Surrogate-model predictions

Within ML-estimated HSE06, Be on Al's site next to Be on Al's site in alpha-Al2O3 [R-3c] (remark: shallow levels aren't counted) is found to have a (−/2−) defect level above the top of the valence band of 2.05 eV.
Within estimated HSE06, a H–Mn defect pair (H_i–Mn_i) in ZnGaInO4 [P2/m, No. 10] (ordered alloy) is found to have a pair binding energy for (H_i-Mn_i)^{•} formed from H_i^{•} + Mn_i^{×} (positive means attraction) of 0.33 eV.
Within surrogate HSE06, a Ta–Cr defect pair (Ta_Hf–Cr_i) in ZrHfO4 [Pc, No. 7] (ordered alloy) is found to have a pair binding energy for (Ta_Hf-Cr_i)^{•} formed from Ta_Hf^{•} + Cr_i^{×} (positive means attraction) of 0.41 eV.
Within ML-predicted HSE06, a Fe–Ti defect pair (Fe_B–Ti_B) in h-BN (remark: shallow levels aren't counted) is found to have a (+/0) defect level above the top of the valence band of 2.09 eV.